Compound & Space group & Method & Elastic stiffness C11 [GPa] \\
\hline
tetragonal LaNdO$_{2}$(CN$_{2}$) & P$\bar{4}$ & ML-DFT-r2SCAN & 170 \\
tetragonal Y$_{2}$RuAl$_{4}$ & P4/nmm & ML-DFT-r2SCAN & 167 \\
orthorhombic MgPdAg$_{2}$ & Cmcm & ML-DFT-r2SCAN & 150 \\
orthorhombic SrZrScNi$_{2}$Ir$_{6}$Ru & Fmmm & ML-DFT-r2SCAN & 349 \\
YSc2Si3N6 & P-1 & ML-DFT-r2SCAN & 337 \\
rhombohedral SnAs$_{2}$O$_{3}$S$_{3}$ & R3 & ML-r2SCAN+rVV10 & 51 \\
orthorhombic IrCu$_{5}$Zn$_{6}$ & Cmmm & ML-DFT-r2SCAN & 237 \\
orthorhombic Mg$_{3}$BiMoO$_{5}$ & Pma2 & ML-DFT-r2SCAN & 254 \\
rhombohedral Si$_{3}$NiZn$_{8}$ & R$\bar{3}$m & ML-DFT-r2SCAN & 176 \\
tetragonal Ti$_{4}$GaSb & P4/mcc & ML-DFT-r2SCAN & 207 \\
orthorhombic TaRh$_{2}$B$_{6}$ & Immm & ML-DFT-r2SCAN & 486 \\
NaLi2H15C15 & P43212 & ML-DFT-r2SCAN & 25 \\
monoclinic indium trifluoride (InF$_{3}$) & C2/m & ML-r2SCAN+U+rVV10 & 41 \\
tetragonal Mg$_{2}$Ni$_{5}$Cu & I4/mmm & ML-DFT-r2SCAN & 211 \\
monoclinic Zr$_{6}$Pd$_{2}$O & P2$_{1}$/c & ML-DFT-r2SCAN & 192 \\
Mg2MnSbO6 & P1 & ML-r2SCAN+U & 314 \\
orthorhombic TiHf$_{4}$B$_{6}$ & Cmmm & ML-DFT-r2SCAN & 489 \\
triclinic MnTaO$_{3}$F & P$\bar{1}$ & ML-r2SCAN+U & 200 \\
tetragonal Ca$_{4}$Mg$_{7}$Sc$_{3}$As$_{3}$O$_{23}$ & P4$_{2}$/mnm & ML-DFT-r2SCAN & 259 \\
Pd8Zn & I4/mmm & ML-DFT-r2SCAN & 265 \\
tetragonal Sn$_{5}$Se$_{4}$S & I4/m & ML-DFT-r2SCAN & 107 \\
hexagonal Sr$_{7}$SiO$_{4}$(BiO$_{3}$)$_{3}$Br & P6$_{3}$mc & ML-DFT-r2SCAN & 108 \\
tetragonal GeZrPd$_{2}$Cu$_{2}$Al$_{2}$ & P$\bar{4}$m2 & ML-DFT-r2SCAN & 221 \\
orthorhombic gallium oxide hydroxide (GaO(OH)) & Pnma & ML-r2SCAN+U & 263 \\
rhombohedral Sc$_{4}$In$_{9}$SiPd$_{3}$Pt$_{13}$ & R3m & ML-DFT-r2SCAN & 220 \\
Al2In3GaCoNi2 & I-4m2 & ML-DFT-r2SCAN & 175 \\
AgK2RhF6 & Fm-3m & ML-DFT-r2SCAN & 93 \\
orthorhombic Y$_{3}$Os & Pnma & ML-DFT-r2SCAN & 105 \\
triclinic MgSO$_{3}$B & P$\bar{1}$ & ML-DFT-r2SCAN & 136 \\
monoclinic Ta$_{2}$Pd$_{5}$Rh$_{5}$ & C2/m & ML-DFT-r2SCAN & 345 \\
orthorhombic Y$_{2}$Ta$_{3}$ZnGaC & Amm2 & ML-DFT-r2SCAN & 221 \\
cubic Zr$_{9}$Ga$_{4}$Sb$_{3}$Ir$_{5}$Ru$_{13}$ & F$\bar{4}$3m & ML-DFT-r2SCAN & 345 \\